Note that the room-temperature ML-estimated high-frequency dielectric constant of Al₀.₆₄In₀.₁₃Ga₀.₂₃N₀.₉Br₀.₁ is 4.52.